Formula	Symmetry	Case	Functional	Isotopically pure lattice thermal conductivity [W m-1 K-1]
SrP	P-6m2	at 300 K	ML-r²SCAN+rVV10	5.5
GaSiCN	Pmc2_1	temp. 300 K	ML-r²SCAN	167